These calculated values have been blurred a little, so none is exact

| compound | symmetry | case | method | remark | result |
|---|---|---|---|---|---|
| AlN | - | interstitial In, q = +3, wurtzite | approximate HSE06 | r2SCAN's barrier changed by +0.38 eV from the smaller supercell to the larger, so it may not be converged in the cell's size; In r2SCAN a form with the displaced host atom further from the guest, or the host further rearranged, lies up to 0.3 eV below the lowest compact form | long-range migration barrier (within the (0 0 1) plane) 1.74 eV |
| Al2O3 | C2/m | interstitial Na in charge state +1, θ-phase | approximate r2SCAN | - | migration energy (along [0 1 0]) 0.47 eV |
| La2O3 | P-3m1 | Sn migration by the vacancy mechanism, hexagonal, on La's site, paired with a vacancy of La, charge -2 | approximate r2SCAN | - | long-range migration barrier (within the (0 0 1) plane) 1.8 eV |
| rhombohedral YOF | - | diffusing N interstitials in the -3 charge state | approximate r2SCAN | In r2SCAN a form with the displaced host atom further from the guest, or the host further rearranged, lies up to 0.5 eV below the lowest compact form; In r2SCAN the search met a form with two or more host atoms on other elements' sites, 1.3 eV under the path's top | energy barrier for diffusion (excluding formation) (within the (0 0 1) plane) 2.24 eV |